{"formula": "columbite MgNb₂O₆", "case": "point defect Mo_Mg", "xc": "ML-HSE06", "remark": "further charges may be stable", "donor level (+/0) above Ev [eV]": 4.10}
{"formula": "Y4GeO8", "sg": "Pnma", "case": "Ge vacancy", "xc": "ML-r2SCAN with HSE06 band edges", "remark": "further charges may be stable", "donor level (+/0) above Ev [eV]": 0.94}
{"formula": "Ga₂GeSe", "sg": "I4̄2d, #122", "case": "point defect N_Ge", "xc": "ML-DD-RSH-CAM", "remark": "further charges may be stable", "donor level (+/0) above Ev [eV]": 1.21}
{"formula": "Mg₂SbN₃", "sg": "Cmc2₁, #36", "case": "point defect Hᵢ", "xc": "ML-HSE06", "remark": "further charges may be stable", "donor level (+/0) above Ev [eV]": 2.69}
{"formula": "Zn₈TeSe₇", "sg": "F4̄3m, #216", "case": "point defect Te_Zn", "xc": "ML-HSE06", "remark": "further charges may be stable", "donor level (+/0) above Ev [eV]": 0.68}
{"formula": "Cu₄SnP₁₀", "sg": "R3m, #160", "case": "point defect Hᵢ", "xc": "ML-r2SCAN with HSE06 band edges", "remark": "further charges may be stable", "donor level (+/0) above Ev [eV]": 0.95}
{"formula": "CsK₂NaGe₂Si₂", "sg": "Pnma, #62", "case": "point defect La_Cs", "xc": "ML-r2SCAN with HSE06 band edges", "remark": "further charges may be stable", "donor level (+/0) above Ev [eV]": 1.53}
{"formula": "Ta₂Co₂InSb", "sg": "I4̄2d, #122", "case": "point defect V_Ta", "xc": "ML-HSE06", "remark": "further charges may be stable", "donor level (+/0) above Ev [eV]": 0.56}
{"formula": "Ga₄SiGeS₂", "sg": "P1, #1", "case": "point defect S_Ga", "xc": "ML-DD-RSH-CAM", "remark": "further charges may be stable", "donor level (+/0) above Ev [eV]": 0.27}
{"formula": "Sr4RhTaO8", "sg": "Cmmm", "case": "Pr on Sr's site", "xc": "ML-DD-RSH-CAM", "remark": "further charges may be stable; 4f levels left out", "donor level (+/0) above Ev [eV]": 3.81}
{"formula": "BGO (Bi₄Ge₃O₁₂)", "case": "point defect Se_Ge", "xc": "ML-HSE06", "remark": "further charges may be stable", "donor level (+/0) above Ev [eV]": 1.93}
{"formula": "Mg3WN4", "sg": "Pmn21", "case": "N vacancy", "xc": "ML-r2SCAN with HSE06 band edges", "remark": "further charges may be stable", "donor level (+/0) above Ev [eV]": 3.24}
{"formula": "Mg8Al3Ga4CoO20", "sg": "P1", "case": "Mg vacancy", "xc": "ML-HSE06", "remark": "further charges may be stable", "donor level (+/0) above Ev [eV]": 0.66}
{"formula": "Y4Mg6Ti3O18", "sg": "P-1", "case": "Mg on O's site", "xc": "ML-r2SCAN+rVV10 with HSE06 band edges", "remark": "further charges may be stable", "donor level (+/0) above Ev [eV]": 4.27}
{"formula": "Ru2O3", "sg": "Pbcn", "case": "Dy on Ru's site", "xc": "ML-HSE06", "remark": "further charges may be stable; 4f levels left out", "donor level (+/0) above Ev [eV]": 0.33}
{"formula": "Ag₂SnSe₂S", "sg": "Cmc2₁, #36", "case": "point defect V_Sn", "xc": "ML-HSE06", "remark": "further charges may be stable", "donor level (+/0) above Ev [eV]": 0.21}
{"formula": "NaLiV₂Mo₂O₁₂", "sg": "R3, #146", "case": "point defect v_O", "xc": "ML-r2SCAN with HSE06 band edges", "remark": "further charges may be stable", "donor level (+/0) above Ev [eV]": 3.49}
{"formula": "orthorhombic Li2PdO2", "sg": "Immm, orthorhombic", "case": "Nd-for-Pd substitution", "xc": "ML-r2SCAN with HSE06 band edges", "remark": "further charges may be stable; 4f levels left out", "donor level (+/0) above Ev [eV]": 2.17}
{"formula": "BaTe", "sg": "Fm3̄m, #225", "case": "point defect F_Te", "xc": "ML-r2SCAN+rVV10 with HSE06 band edges", "remark": "further charges may be stable", "donor level (+/0) above Ev [eV]": 2.25}
{"formula": "PbGa4O8", "sg": "C2/m", "case": "Pb on Ga's site", "xc": "ML-HSE06", "remark": "further charges may be stable", "donor level (+/0) above Ev [eV]": 2.60}
{"formula": "Ca₃V₂O₈", "sg": "R3̄m, #166", "case": "vanadium-on-Ca antisite", "xc": "ML-r2SCAN with HSE06 band edges", "remark": "further charges may be stable", "donor level (+/0) above Ev [eV]": 3.42}
{"formula": "GaAlO₃", "sg": "C2/m, #12", "case": "point defect N_O", "xc": "ML-HSE06", "remark": "further charges may be stable", "donor level (+/0) above Ev [eV]": 1.37}
{"formula": "NdGaO₃", "sg": "R3̄c, #167", "case": "point defect Nd_Ga", "xc": "ML-r2SCAN with HSE06 band edges", "remark": "further charges may be stable; 4f levels left out", "donor level (+/0) above Ev [eV]": 0.87}
{"formula": "AgCd₂GaTe₄", "sg": "I4̄2m, #121", "case": "point defect Ca_Ag", "xc": "ML-r2SCAN with HSE06 band edges", "remark": "further charges may be stable", "donor level (+/0) above Ev [eV]": 1.39}
{"formula": "InP₄N₇", "sg": "Pmn2₁, #31", "case": "point defect N_In", "xc": "ML-DD-RSH-CAM", "remark": "further charges may be stable", "donor level (+/0) above Ev [eV]": 1.14}
{"formula": "Mg2GaVN4", "sg": "Pmn21", "case": "N vacancy", "xc": "ML-r2SCAN with HSE06 band edges", "remark": "further charges may be stable", "donor level (+/0) above Ev [eV]": 2.37}
{"formula": "K₂CeCdO₄", "sg": "P2/m, #10", "case": "point defect Pt_Ce", "xc": "ML-HSE06", "remark": "further charges may be stable", "donor level (+/0) above Ev [eV]": 0.87}
{"formula": "BaGaSbO₅", "sg": "P2₁2₁2₁, #19", "case": "point defect N_O", "xc": "ML-HSE06", "remark": "further charges may be stable", "donor level (+/0) above Ev [eV]": 0.99}
{"formula": "orthorhombic CsZnP3O9", "sg": "Pnma, orthorhombic", "case": "antisite Zn on the Cs sublattice", "xc": "ML-HSE06", "remark": "further charges may be stable", "donor level (+/0) above Ev [eV]": 3.98}
{"formula": "Mg₃ZnO₄", "sg": "Pm3̄m, #221", "case": "point defect Al_Zn", "xc": "ML-HSE06", "remark": "further charges may be stable", "donor level (+/0) above Ev [eV]": 4.17}
{"formula": "SnYLiSe₃", "sg": "Cmcm, #63", "case": "point defect Y_Sn", "xc": "ML-r2SCAN+rVV10 with HSE06 band edges", "remark": "further charges may be stable", "donor level (+/0) above Ev [eV]": 1.77}
{"formula": "Ba₄Sn₃O₁₀", "sg": "I4/mmm, #139", "case": "point defect Cr_Sn", "xc": "ML-r2SCAN with HSE06 band edges", "remark": "further charges may be stable", "donor level (+/0) above Ev [eV]": 1.42}